Estimates for ideal, clean interfaces

When Rh(111) on Sr-ended SrZrO3(010) (orthorhombic perovskite structure) is calculated with surrogate r²SCAN+rVV10 (remark: this method failed a lab check: a work of adhesion's change between two substrates), the work of separation is 1.22 J/m².

We ran surrogate r²SCAN+rVV10 on cubic NbIr3 (111) covered by cubic Pd3Sn (100) and found that its work of separation is 4.17 J/m².

We ran surrogate r²SCAN+rVV10 on orthorhombic CaPtO3 (010) covered by rhombohedral Bi2GeTe4 (0001) and found that its work of separation is 0.79 J/m².

When P21/c Pt5Se4(001) on F-43m InSb(100) is calculated with surrogate r²SCAN+rVV10 (remark: this method failed a lab check: work of separation), the work of separation is 1 J/m².

When cubic CsCl (110) covered by cubic Al (100) is calculated with surrogate r²SCAN+rVV10 (remark: this method failed a lab check: work of separation), the work of separation is 0.29 J/m².

We ran surrogate r²SCAN+rVV10 on trigonal SrMg2Sb2 (10-11) covered by cubic Pt (100) (remark: this method failed a lab check: work of separation) and found that its work of separation is 2.54 J/m².

We ran surrogate r²SCAN+rVV10 on I4/mcm W2B(101) on P63/mmc Ti(10-10) and found that its work of separation is 5.6 J/m².

When trigonal BaSb2O6 (11-20) covered by orthorhombic CrSBr (001) is calculated with surrogate r²SCAN+rVV10, the work of separation is 0.22 J/m².

When hexagonal WB2 (0001) covered by hexagonal Ta4AlC3 (0001) is calculated with surrogate r²SCAN+rVV10, the work of separation is 6.63 J/m².

When Cd(0001) on MgO(110) (rock salt structure) is calculated with surrogate r²SCAN+rVV10 (remark: this method failed a lab check: a work of adhesion's change between two substrates), the work of separation is 0.99 J/m².

We ran surrogate r²SCAN+rVV10 on cubic BN (110) covered by cubic Al (111) (remark: this method failed a lab check: work of separation) and found that its work of separation is 1.16 J/m².

When tetragonal LaSF (001) covered by tetragonal WB (001) is calculated with surrogate r²SCAN+rVV10 (remark: this method failed a lab check: work of separation), the work of separation is 0.98 J/m².

When the Os (0001)–WO2 (111) interface is calculated with surrogate r²SCAN+rVV10 (remark: this method has passed no lab check, and failed one on pairs that react), the work of separation is 3.01 J/m².

When P63/mmc PtSb(10-11) on P4/mmm MnPt(110) is calculated with surrogate r²SCAN+rVV10, the work of separation is 2.81 J/m².

We ran surrogate r²SCAN+rVV10 on orthorhombic Zn2SnO4 (010) [spinel (110)] covered by cubic GaSb (110) and found that its work of separation is 1.46 J/m².

When trigonal TiS2 (0001) covered by orthorhombic BiTi8O7 (010) is calculated with surrogate r²SCAN+rVV10 (remark: this method failed a lab check: work of separation), the work of separation is 1.23 J/m².

When Fddd TiGe2(010) on Fm-3m GeTe(100) is calculated with surrogate r²SCAN+rVV10 (remark: this method failed a lab check: work of separation), the work of separation is 0.96 J/m².

We ran surrogate r²SCAN+rVV10 on hexagonal MnTe (0001) covered by cubic NiAl (110) (remark: this method failed a lab check: work of separation) and found that its work of separation is 0.98 J/m².

We ran surrogate r²SCAN+rVV10 on the NiAl (110)–BaO-terminated BaTiO3 (001) interface (remark: this method failed a lab check: a work of adhesion's change between two substrates) and found that its work of separation is 0.75 J/m².

We ran surrogate r²SCAN+rVV10 on P-62m Pd2Si(0001) on Fd-3m MgCu2(111) and found that its work of separation is 2.89 J/m².

When hexagonal Zr2N2S (0001) covered by cubic Fe (111) is calculated with surrogate r²SCAN+rVV10 (remark: this method failed a lab check: work of separation), the work of separation is 2.41 J/m².

We ran surrogate r²SCAN+rVV10 on cubic GeTe (110) covered by orthorhombic Ir2Si (010) (remark: this method failed a lab check: work of separation) and found that its work of separation is 2.05 J/m².

We ran surrogate r²SCAN+rVV10 on tetragonal AgIn5Se8 (001) covered by cubic BaTe (100) and found that its work of separation is 0.44 J/m².

When tetragonal Cu2CdGeTe4 (001) covered by cubic ZnGa2O4 (100) is calculated with surrogate r²SCAN+rVV10, the work of separation is 0.97 J/m².

When tetragonal MnIr (110) covered by tetragonal Hf5Te4 (110) is calculated with surrogate r²SCAN+rVV10, the work of separation is 2.45 J/m².

When cubic InP (110) covered by tetragonal V3B2 (110) is calculated with surrogate r²SCAN+rVV10 (remark: this method failed a lab check: work of separation), the work of separation is 3.2 J/m².

When hexagonal CuS (0001) covered by orthorhombic TiGe2 (010) is calculated with surrogate r²SCAN+rVV10, the work of separation is 1.23 J/m².

When P6/mmm ThNi2(0001) on P4/nmm AgLaOS(001) is calculated with surrogate r²SCAN+rVV10 (remark: this method failed a lab check: work of separation), the work of separation is 2.34 J/m².

When P63/mmc Ti2GaC(0001) on C2/c BiVO4(110) is calculated with surrogate r²SCAN+rVV10 (remark: this method failed a lab check: work of separation), the work of separation is 3.76 J/m².

We ran surrogate r²SCAN+rVV10 on Fm-3m LaBi(100) on R-3m PtTe(0001) and found that its work of separation is 0.79 J/m².

We ran surrogate r²SCAN+rVV10 on I41md NbAs(101) on R-3m Ba3Nb2O8(0001) (remark: this method failed a lab check: work of separation) and found that its work of separation is 0.35 J/m².

When orthorhombic BaAu2P4 (011) covered by tetragonal Ti5Si4 (100) is calculated with surrogate r²SCAN+rVV10 (remark: this method failed a lab check: work of separation), the work of separation is 2.5 J/m².